## amorphous As23Ga9Sb50Se18
ML-DFT-HSE06 results
remark: a learned potential made the glass
predicted band gap excluding tail states: 1.36 eV

## Rb2Li14Sr3O14 (Immm), Rb on Li's site, in the growth that favours it most
ML-r2SCAN with HSE06 band edges results
remark: further charges may be stable
energy of defect formation with the Fermi level at the gap centre: 1.74 eV

## Fm-3m VN(100) on Cmcm YSi(111), fit 2
ML-r2SCAN+rVV10 results
remark: this method failed a lab check
work of separation W_sep: 1.58 J/m^2

## Li11Cd4Sn4H3S18 (C2)
ML-DFT-r2SCAN results
remark: without LO-TO splitting
highest optical phonon frequency at Γ: 1493 cm-1

## Bi2MgGeO6 (R-3)
ML-r2SCAN+rVV10 results
average LTC at room temperature excluding isotope scattering, from r2SCAN Boltzmann transport calculations: 2.86 W m-1 K-1

## a-SiO₂/a-HfO₂ (oxide layer: 50% Ce + 50% Po)
ML-DFT-r2SCAN results
remark: a learned potential made the glass; this method failed a lab check; the HfO2 is largely crystalline
Vth shift: -0.709 V

## Ca₂Co₂P₂N (C2/m, #12)
ML-DFT-r2SCAN results
predicted bandgap: 0.00 eV

## amorphous La77Zr16Hf7 oxide
ML-r2SCAN+rVV10 results
remark: a learned potential made the glass
E-modulus: 89 GPa

## Y₂SiO₅(10-1) [C2/c] covered by Ta₂GaC(0001) [P6₃/mmc]
ML-r2SCAN+rVV10 with HSE06 band edges results
remark: this method failed a lab check
Ec − EF at the interface: 1.87 eV

## amorphous Al85B15 oxide
ML-r2SCAN+rVV10 results
remark: a learned potential made the glass
E-modulus: 149 GPa

## ZnMoN₂ (zinc molybdenum nitride) (R3m, #160)
ML-r2SCANh results
total (electronic + ionic) dielectric constant: 24.2

## AgMg(110)/La₂SiO₅(−101)
ML-r2SCAN+rVV10 with HSE06 band edges results
Ec − EF at the interface: 2.01 eV